{"compound": "amorphous Al47Ta42Ti11 oxide", "method": "ML-r²SCAN+rVV10", "remark": "a learned potential made the glass", "material density [g/cm³]": 5.68}